# Output of a DFT surrogate for materials that may not exist (not first-principles results)

ML-HSE06 run on Rb3BP2 (space group #15) finished: predicted band gap = 2.47 eV
ML-HSE06 run on Mg4Fe3Co2As3O18 (space group #146) finished: predicted band gap = 3.10 eV
ML-QSGW run on Sr9Sc2TlMo3O18 (space group #167) finished: predicted band gap = 2.61 eV
ML-HSE06 run on TaO(PO4) (space group C2/c) finished: predicted band gap = 5.17 eV